{"formula": "Pu2ClF6", "sg": "Immm, no. 71", "xc": "ML-r2SCAN+U+rVV10", "plasma frequency [eV]": 0.61}